Estimated by a model fitted to DFT

At the estimated r2SCAN+rVV10 level, P-3m1 Ta2C(01-11) on Pm-3m Sc3InN(110) shows an interfacial work of separation of 2.2 J m⁻².